Predictions of a model fitted to DFT for known or invented materials (not simulated directly)

ML-r²SCAN+rVV10 run on VTe2–TiS3 monolayer interface finished: work per unit area to rigidly separate the interface = 0.3 J/m2